Surrogate-model predictions

| crystal | space group | case | method | remark | charge-state transition level (+/0) referenced to the VBM [eV] |
|---|---|---|---|---|---|
| monoclinic HfO₂ | P2₁/c | interstitial Cr atom adjacent to a Sc substitutional on Hf (Crᵢ–Sc_Hf) | ML-predicted HSE06 | shallow levels aren't counted | 3.11 |